Estimated by a model fitted to DFT

Formula & Case & Theory & Binding energy Eb for Li(Hf)• + Sc(Hf)′ -> (Li(Hf)–Sc(Hf))× (energy released on pairing) [eV] \\
\hline
monoclinic HfO₂ & Li replacing Hf paired with Sc replacing Hf & ML-estimated HSE06 hybrid DFT & 0.74 \\